Properties predicted by machine learning for possibly hypothetical materials (not first-principles results):

ML-r2SCAN+U predicts that Cu₂Ta₄O₁₁ (P2₁/m) has an energy difference from the first conduction band to the next with the same spin of 0.03 eV.
ML-r2SCAN+U gives Ca₅Co₆Ni₂F₂₆ (P-31m) an energy difference from the first conduction band to the next with the same spin of 0.02 eV.
ML-DFT (r2SCAN) gives GdScBe₆Al₁₁Ga₃O₃₀ (I4₁/a) an energy difference from the first conduction band to the next with the same spin of 0.00 eV.
ML-r2SCAN+U predicts that Cs2SrMnF6 (Fm-3m) has an energy difference from the first conduction band to the next with the same spin of 1.07 eV.
ML-r2SCAN+U+rVV10 predicts that Ge₁₀H₃₂FeN₆O₁₆S₂ (P-1) has an energy difference from the first conduction band to the next with the same spin of 0.22 eV.
ML-DFT (r2SCAN) predicts that SrMgCu2O4 (Amm2) has an energy difference from the first conduction band to the next with the same spin of 0.12 eV.
ML-r2SCAN+U predicts that Sr₆CoTe₅Mo₃O₂₃ (P2) has an energy difference from the first conduction band to the next with the same spin of 0.07 eV.
ML-r2SCAN+U gives SbMoAs₂O₇ (P2₁) an energy difference from the first conduction band to the next with the same spin of 0.05 eV.
ML-r2SCAN+U predicts that MgScTi₄MoO₁₂ (P1) has an energy difference from the first conduction band to the next with the same spin of 0.02 eV.
ML-DFT (r2SCAN) predicts that AgCrSnO4 (Imma) has an energy difference from the first conduction band to the next with the same spin of 1.28 eV.
ML-r2SCAN+U predicts that Fe2MoO6 (P-1) has an energy difference from the first conduction band to the next with the same spin of 0.02 eV.
ML-r2SCAN+U+rVV10 gives KNiInCl₆ (P312) an energy difference from the first conduction band to the next with the same spin of 0.00 eV.
ML-r2SCAN+U predicts that MgAlCrO₄ spinel (Imma) has an energy difference from the first conduction band to the next with the same spin of 0.02 eV.
ML-r2SCAN+U predicts that CsCoCrF₆ (C2/m) has an energy difference from the first conduction band to the next with the same spin of 0.21 eV.
ML-DFT (r2SCAN) gives KEu(GaH4)3 (P21212) an energy difference from the first conduction band to the next with the same spin of 0.23 eV.
ML-r2SCAN+U+rVV10 gives Na₂MnSnCl₆ (R3) an energy difference from the first conduction band to the next with the same spin of 0.08 eV.
ML-DFT (r2SCAN) gives Cs₂PaNpO₆ (P4/mmm) an energy difference from the first conduction band to the next with the same spin of 0.03 eV.
ML-r2SCAN+U gives LaNiInRuO₆ (C2) an energy difference from the first conduction band to the next with the same spin of 0.07 eV.
ML-r2SCAN+U gives Mg₅Tl₃Ir₅Rh₂O₂₀ (P2/m) an energy difference from the first conduction band to the next with the same spin of 0.04 eV.
ML-DFT (r2SCAN) predicts that Sr₂Ta₂CoNiO₁₂ (Pm) has an energy difference from the first conduction band to the next with the same spin of 0.09 eV.
ML-r2SCAN+U predicts that Bi₂FeO₅ (P-1) has an energy difference from the first conduction band to the next with the same spin of 0.40 eV.
ML-r2SCAN+U gives SrCoBi₅S₁₀ (P2₁/c) an energy difference from the first conduction band to the next with the same spin of 0.01 eV.
ML-r2SCAN+U predicts that helvite (Be₃Mn₄Si₃O₁₂S) has an energy difference from the first conduction band to the next with the same spin of 1.04 eV.
ML-r2SCAN+U predicts that Ag₂Co₂MnO₆ (C2/m) has an energy difference from the first conduction band to the next with the same spin of 0.19 eV.
ML-r2SCAN+U predicts that RbCoFeF₆ (C2/m) has an energy difference from the first conduction band to the next with the same spin of 0.02 eV.
ML-DFT (r2SCAN) predicts that NdEuCuS₃ (Pnma) has an energy difference from the first conduction band to the next with the same spin of 0.09 eV.
ML-r2SCAN+rVV10 gives KCeNiTe₃ (R3) an energy difference from the first conduction band to the next with the same spin of 0.02 eV.
ML-r2SCAN+U gives Rb₂LiUBr₆ (P2₁/c) an energy difference from the first conduction band to the next with the same spin of 0.00 eV.
ML-r2SCAN+U predicts that SrCrCo7Hg7Ru7F46 (P-31c) has an energy difference from the first conduction band to the next with the same spin of 0.02 eV.
ML-r2SCAN+U+rVV10 predicts that C₁₂H₂₄Cd₂N₆NiO₂₄ (P-1) has an energy difference from the first conduction band to the next with the same spin of 0.08 eV.
ML-r2SCAN+U predicts that K₂Ni₂B₁₂O₂₁ (C2/c) has an energy difference from the first conduction band to the next with the same spin of 0.00 eV.
ML-DFT (r2SCAN) gives ordered SrNdCuTe₁.₅S₁.₅ (Pnma) an energy difference from the first conduction band to the next with the same spin of 0.10 eV.